Machine-learning estimates, not calculations

{"compound": "o-HfO2", "space_group": "Pca21", "system": "complex formed by nitrogen at the oxygen position and nitrogen at the oxygen position (N_O–N_O)", "method": "ML-HSE06 hybrid DFT", "remark": "shallow levels aren't counted", "transition level above valence band (+2/+1) [eV]": 2.49}
{"compound": "theta-Al2O3", "system": "complex formed by an interstitial beryllium atom and hafnium at the aluminum position (Be_i–Hf_Al)", "method": "ML-predicted HSE06 hybrid DFT", "binding energy (positive if they attract) (Hf_Al(+1) + Be_i(0) → Hf_Al–Be_i(+1)) [eV]": 0.91}
{"compound": "4H-SiC", "space_group": "P63mc", "system": "Ga on Si's site next to interstitial N", "method": "estimated HSE06 hybrid DFT", "binding energy (positive if they attract) (Ga_Si(0) + N_i(+1) → Ga_Si–N_i(+1)) [eV]": 1.15}